# ML estimates for possibly hypothetical materials

At the ML-DFT (r2SCAN) level, Y2IrCuIn4 (Amm2) shows a permittivity at 633 nm (ε2) of 20.5. At the ML-DFT (r2SCAN) level, Zr2Co2In (P4/mmm) shows a permittivity at 633 nm (ε2) of 24.2. According to ML-DFT (r2SCAN), Rh2IrTi3MgHf2La (P21/m) has a permittivity at 633 nm (ε2) of 21.2. At the ML-DFT (r2SCAN) level, Sn3La10Ge3 (P-62m) shows a permittivity at 633 nm (ε2) of 18.7.